Estimates for ideal, clean interfaces

We ran ML-r2SCAN+rVV10 on Ca(111) on NiSi(210) (MnP structure) (remark: this method has passed no lab check, and failed one on pairs that react) and found that its work of separation is 2.6 J m⁻².

We ran ML-r2SCAN+rVV10 on NbAu$_{2}$(10$\bar{1}$0) [P6/mmm] grown on CaGa$_{4}$O$_{7}$(100) [C2/c] (remark: this method failed a lab check: work of separation) and found that its work of separation is 3.4 J m⁻².

We ran ML-r2SCAN+rVV10 on Cu$_{3}$Al(001) [Pmmn] grown on ZnGeAs$_{2}$(110) [I$\bar{4}$2d] (remark: this method failed a lab check: work of separation) and found that its work of separation is 1.5 J m⁻².

We ran ML-r2SCAN+rVV10 on Au(111) [Fm$\bar{3}$m] grown on Ti$_{3}$AlN(100) [Pm$\bar{3}$m] and found that its work of separation is 3 J m⁻².